# ML estimates for possibly hypothetical materials

formula	functional	remark	φ_Bn [eV]
PdH/Ge(111) Schottky junction	ML-r²SCAN with HSE06 band edges	this method failed a lab check	0.6
Zr3Cu4Si2/BAs(001) Schottky junction	ML-r²SCAN with HSE06 band edges	this method failed a lab check	1.1
TaNi2/InGaP2(001) Schottky junction	ML-r²SCAN with HSE06 band edges	this method failed a lab check	0.8
Pt2Ga3/InAlP2(110) Schottky junction	ML-r²SCAN with HSE06 band edges	this method failed a lab check	1.2
TaRu/SiGe(110) Schottky junction	ML-r²SCAN with HSE06 band edges	this method failed a lab check	0.7
TaIr on H-terminated diamond(110)	ML-r²SCAN with HSE06 band edges	this method failed a lab check	4.8
MgCu2 on 3C-SiC(001)	ML-r²SCAN with HSE06 band edges	this method failed a lab check	0.5
ZrCo2/Si(100) Schottky junction, with As segregated at the interface	ML-r²SCAN with HSE06 band edges	this method failed a lab check	0.3
TaPt3 on GaP(110)	ML-r²SCAN with HSE06 band edges	this method failed a lab check	1.2
Ti3Ir/6H-SiC(000-1) Schottky junction	ML-r²SCAN with HSE06 band edges	this method failed a lab check	0.8
YPd3/H-terminated diamond(110) Schottky junction	ML-r²SCAN with HSE06 band edges	this method failed a lab check	4.5
Rh2P/CdSe(0001) Schottky junction	ML-r²SCAN with HSE06 band edges	this method failed a lab check	0.0
TiNi2Ga/c-BN(110) Schottky junction	ML-r²SCAN with HSE06 band edges	this method failed a lab check	3.0
ScIn3 on AlGaN2(000-1)	ML-r²SCAN with HSE06 band edges	this method failed a lab check	1.5
TiAl2/N-terminated diamond(100) Schottky junction	ML-r²SCAN with HSE06 band edges	this method failed a lab check	3.3
Mg2Y/GaAs(110) Schottky junction	ML-r²SCAN with HSE06 band edges	this method failed a lab check	0.5